Predictions of a model fitted to DFT for possibly hypothetical materials (not simulated directly).

Crystal, Symmetry, System, Theory, Remark, Result
Cu5Zn2Sc3Mg10, Fm-3m, -, ML-DFT (r2SCAN), -, ΔEf -0.12 eV/atom
Sn6V6Er, P6/mmm, -, ML-DFT (r2SCAN), -, shear modulus G 90 GPa
Ba4N, P-1, (100) surface, ML-r²SCAN+rVV10, -, surface energy σ 0.30 J/m2
glassy 82Ta2O5-18Y2O3 (mol%), -, -, ML-r²SCAN+rVV10, a learned potential made the glass, gravimetric density 7.34 g/cm³
Ge2As2S7, Fdd2, -, ML-DFT (r2SCAN), -, static dielectric constant ε0 6.15
ScSrNaBr6, P-31c, -, ML-r²SCAN+rVV10, -, electron band mass 13.8 m_e
AuAl2(111)/monolayer PtS2 contact, -, -, ML-r²SCAN+rVV10, -, unrelaxed work of separation W_sep 1.14 J/m2
HgMg3Se4(310) surface, P-43m, from the bulk band edges, ML-r²SCAN+rVV10, -, valence band maximum below the vacuum level 6.40 eV
Sc3AsP2, Pnma, -, ML-r²SCAN+rVV10, -, ΔEf -1.63 eV/atom
Hf15Sr7Na7N27(100) surface, I41/amd, -, ML-DFT (r2SCAN), -, valence band maximum below the vacuum level 2.93 eV
Bi3BS6(130) surface, Cmc21, -, ML-DFT (r2SCAN), -, energy of hydrogen adsorption with the regularized-restored SCAN (r²SCAN) functional 0.37 eV
In(101) on Si-ended Mo5Si3(110) (W5Si3 structure), -, -, ML-r²SCAN+rVV10, this method failed a lab check, work of separation 1.60 J/m2
P4H6TiN3O7, P3221, -, ML-r²SCAN+rVV10, -, hole effective mass 24.1 m_e
Cd2SiTe3Se, P1, -, ML-r²SCAN+rVV10, without LO-TO splitting, top zone-centre optical mode 389 1/cm
CdTiP2(110) surface, Imm2, -, ML-DFT (r2SCAN), -, surface energy σ 0.69 J/m2
F-43m ZnS(110) on R-3m MgCN2(01-12), -, -, ML-r²SCAN+rVV10 with HSE06 band edges, -, valence band discontinuity ΔEv (positive if higher in ZnS) 0.57 eV
glassy Ga7Si10Te83, -, -, ML-r²SCAN+D3, a learned potential made the glass, formation energy per atom 0.02 eV/atom
RuMgGe2, Cmcm, -, ML-DFT (r2SCAN), -, shear modulus G 63 GPa
P-3m1 Mg3Sb2(0001) on F-43m ZnS(110), -, -, ML-r²SCAN+rVV10 with HSE06 band edges, -, valence band discontinuity ΔEv (positive if higher in Mg3Sb2) 1.91 eV
amorphous Hf60Zr25Sc15 oxynitride with 43% N, -, -, ML-DFT (r2SCAN), a learned potential made the glass, static dielectric constant ε0 25.4
BaPdNp2S4, Cmcm, Ba vacancy, ML-r²SCAN with HSE06 band edges, further charges may be stable, (0/−) acceptor level above the valence band 0.07 eV
Fe2AgF8(100) surface, C2/m, from the bulk band edges, ML-hybrid DFT (HSE06), -, valence band maximum below the vacuum level 9.87 eV
La, Fm-3m, dilute Fe solute, ML-DFT (r2SCAN), -, dissolution energy from the elemental solute 1.13 eV
Cu2InBa, R-3m, -, ML-DFT (r2SCAN), -, predicted energy gap 0.00 eV